Estimates, from a fitted model

compound | ML-estimated thermal conductivity k [W/(cm K)]
Dy2Zr2O7 | 0.0194
CoNi4SbPt2 | 0.283
CaKF3 [Pm-3m] | 0.0436
Mn7Sb8S19 | 0.0156
NdAlS3 | 0.0141
Bi2PdC2O8 | 0.0166
C7H11FO3S0.94Se0.06 | 0.0172
K4AgSb3O7 | 0.0117
FeSrBi | 0.0193
Zn0.26Cd0.74Te | 0.0262
Li3Cd2Ge2As5 | 0.0203
SmCd2Bi2 | 0.131
RbTlW2O8 [R32] | 0.0146
MgGaAlS4 | 0.0206
KGa(MoO4)2 [C2/c] | 0.0270
SrSiSb2 | 0.0284
Ni4Nb4As | 0.056
Nb2Ni3O8 | 0.0334
AgCu2PS4 | 0.0081
Ba2Na2La10TiO20 | 0.0116
Ti1.005V0.01S2 | 0.056
Mg5Al2Sb6 | 0.0280
Ba3Si2Ag2Te4Se4 | 0.00437
Sr2CaGe2 | 0.0122
Y2Tm2ReO8 | 0.0193
Rb6Na2Cd3Ga2H20 | 0.0093
Zn0.8Sr0.2Se | 0.0127
TiGa4 | 0.302
Na3La2NiSbO8 | 0.0169
MnCr2In2S7 | 0.0185
YbAgF4 | 0.0172
NbAsP | 0.109